crystal; theory; remark; hole barrier from the first layer into the second [eV]
interface of Si₁₋ₓGeₓ (x = 0.875) with Si₁₋ₓSnₓ (x = 0.125), strained to GaSb (001); ML-HSE06 + spin-orbit coupling; this method failed a lab check; 0.34